Surrogate-model predictions.

Calculations on Ba2Sr2Sb2S [I4/mmm] with ML-r2SCAN+rVV10 yield an elastic constant (C13) of 11 GPa.
Calculations on Zn4Au5Si [P4/mmm] with ML-r²SCAN yield an elastic constant (C13) of 125 GPa.
With ML-r2SCAN+rVV10, we obtain for TaWSe4 [Pm] an elastic constant (C13) of 13 GPa.
Calculations on MgCuTi(PO4)3 [R3c] with ML-r²SCAN yield an elastic constant (C13) of 92 GPa.
Calculations on Zr5Pd9P7 [Amm2] with ML-r²SCAN yield an elastic constant (C13) of 127 GPa.
With ML-r²SCAN, we obtain for Rb2MnTeO6 [P-1] an elastic constant (C13) of 26 GPa.
With ML-r2SCAN+U, we obtain for MgNi2(NO4)2 [P-1] an elastic constant (C13) of 48 GPa.
Calculations on CoPd2Al4 [R-3m] with ML-r²SCAN yield an elastic constant (C13) of 82 GPa.
Calculations on MoGeO3 [R3c] with ML-r2SCAN+U yield an elastic constant (C13) of 35 GPa.
With ML-r²SCAN, we obtain for Ge2CoIn [P-6m2] an elastic constant (C13) of 60 GPa.
Calculations on CsNaTe [P-1] with ML-r2SCAN+rVV10 yield an elastic constant (C13) of 9 GPa.
Calculations on Au5Ge4 [P-42_1c] with ML-r2SCAN+rVV10 yield an elastic constant (C13) of 87 GPa.
Calculations on Ba6FeNb2O12 [C2/m] with ML-r2SCAN+U yield an elastic constant (C13) of 68 GPa.
Calculations on SrAu3Al2 [Pnma] with ML-r²SCAN yield an elastic constant (C13) of 64 GPa.
With ML-r²SCAN, we obtain for WZr9N2 [P4/mmm] an elastic constant (C13) of 99 GPa.
Calculations on CuC6P2H4PoCl [Ima2] with ML-r2SCAN+rVV10 yield an elastic constant (C13) of 16 GPa.